Machine-learning estimates

At the ML-HSE06 + spin-orbit coupling level, Al₀.₃₇₅Ga₀.₆₂₅P₀.₅Sb₀.₅/Al₀.₄₃₇₅Ga₀.₅₆₂₅As₀.₈₁₂₅Sb₀.₁₈₇₅ grown on GaSb(110) (remark: this method failed a lab check) shows a conduction band offset of Al₀.₄₃₇₅Ga₀.₅₆₂₅As₀.₈₁₂₅Sb₀.₁₈₇₅ with respect to Al₀.₃₇₅Ga₀.₆₂₅P₀.₅Sb₀.₅ of -0.29 eV. At the ML-HSE06 + spin-orbit coupling level, Hg0.1875Cd0.8125Se0.875Te0.125/Al0.125Ga0.875Sb on AlSb(001) (remark: this method failed a lab check) shows a conduction band offset of Al₀.₁₂₅Ga₀.₈₇₅Sb with respect to Hg₀.₁₈₇₅Cd₀.₈₁₂₅Se₀.₈₇₅Te₀.₁₂₅ of 0.79 eV. According to ML-HSE06 + spin-orbit coupling, MgZnO (Mg content 18.75%)/AlGaN (Al content 56.25%) grown on In₀.₁₂₅Ga₀.₈₇₅N(0001) (remark: this method failed a lab check) has a conduction band offset of Al₀.₅₆₂₅Ga₀.₄₃₇₅N with respect to Mg₀.₁₈₇₅Zn₀.₈₁₂₅O of 0.71 eV. At the ML-HSE06 + spin-orbit coupling level, GaAs/GaPSb (Sb content 43.75%) grown on InP(110) (remark: this method failed a lab check) shows a conduction band offset of GaP₀.₅₆₂₅Sb₀.₄₃₇₅ with respect to GaAs of 0.50 eV. At the ML-HSE06 + spin-orbit coupling level, In0.5625Ga0.4375As/MgS0.125Se0.4375Te0.4375 on In0.375Al0.625As(001) (remark: this method failed a lab check) shows a conduction band offset of MgS₀.₁₂₅Se₀.₄₃₇₅Te₀.₄₃₇₅ with respect to In₀.₅₆₂₅Ga₀.₄₃₇₅As of 1.15 eV. At the ML-HSE06 + spin-orbit coupling level, Hg₀.₀₆₂₅Zn₀.₃₇₅Cd₀.₅₆₂₅S₀.₁₈₇₅Se₀.₈₁₂₅/InSb grown on AlSb(001) (remark: this method failed a lab check) shows a conduction band offset of InSb with respect to Hg₀.₀₆₂₅Zn₀.₃₇₅Cd₀.₅₆₂₅S₀.₁₈₇₅Se₀.₈₁₂₅ of 0.35 eV. According to ML-HSE06 + spin-orbit coupling, AlAsP (P content 68.75%)/GaAsSb (Sb content 12.5%) grown on GaAs(001) (remark: this method failed a lab check) has a conduction band offset of GaAs₀.₈₇₅Sb₀.₁₂₅ with respect to AlAs₀.₃₁₂₅P₀.₆₈₇₅ of 0.20 eV. According to ML-HSE06 + spin-orbit coupling, InAs/InAlSb (In content 12.5%) grown on GaSb(001) (remark: this method failed a lab check) has a conduction band offset of In₀.₁₂₅Al₀.₈₇₅Sb with respect to InAs of 1.40 eV. According to ML-HSE06 + spin-orbit coupling, Al₀.₁₂₅Ga₀.₈₇₅As₀.₆₂₅P₀.₃₇₅/InGaAs (In content 37.5%) grown on GaAs(001) (remark: this method failed a lab check) has a conduction band offset of In₀.₃₇₅Ga₀.₆₂₅As with respect to Al₀.₁₂₅Ga₀.₈₇₅As₀.₆₂₅P₀.₃₇₅ of -0.60 eV. At the ML-HSE06 + spin-orbit coupling level, In0.75Ga0.25P/InP on In0.25Ga0.75As(001) (remark: this method failed a lab check) shows a conduction band offset of InP with respect to In₀.₇₅Ga₀.₂₅P of -0.09 eV. According to ML-HSE06 + spin-orbit coupling, In0.125Al0.6875Ga0.1875N/In0.0625Al0.9375N on GaN(0001) (remark: this method failed a lab check) has a conduction band offset of In₀.₀₆₂₅Al₀.₉₃₇₅N with respect to In₀.₁₂₅Al₀.₆₈₇₅Ga₀.₁₈₇₅N of 0.61 eV. At the ML-HSE06 + spin-orbit coupling level, ZnMgS (Zn content 6.25%)/ZnSe grown on GaP(001) (remark: this method failed a lab check) shows a conduction band offset of ZnSe with respect to Zn₀.₀₆₂₅Mg₀.₉₃₇₅S of -0.31 eV. According to ML-HSE06 + spin-orbit coupling, In0.5Ga0.5As/GaAs0.25Sb0.75 on InP(001) (remark: this method failed a lab check) has a conduction band offset of GaAs₀.₂₅Sb₀.₇₅ with respect to In₀.₅Ga₀.₅As of 0.61 eV. According to ML-HSE06 + spin-orbit coupling, Hg0.3125Zn0.6875S0.1875Se0.8125/In0.125Al0.875As on InP(110) (remark: this method failed a lab check) has a conduction band offset of In₀.₁₂₅Al₀.₈₇₅As with respect to Hg₀.₃₁₂₅Zn₀.₆₈₇₅S₀.₁₈₇₅Se₀.₈₁₂₅ of 0.97 eV. At the ML-HSE06 + spin-orbit coupling level, InGaAs (In content 87.5%)/AlP grown on Al₀.₅Ga₀.₅As(001) (remark: this method failed a lab check) shows a conduction band offset of AlP with respect to In₀.₈₇₅Ga₀.₁₂₅As of 0.32 eV. According to ML-HSE06 + spin-orbit coupling, InAsP (P content 18.75%)/Al₀.₁₂₅Ga₀.₈₇₅As₀.₁₂₅Sb₀.₈₇₅ grown on GaSb(001) (remark: this method failed a lab check) has a conduction band offset of Al₀.₁₂₅Ga₀.₈₇₅As₀.₁₂₅Sb₀.₈₇₅ with respect to InAs₀.₈₁₂₅P₀.₁₈₇₅ of 0.74 eV.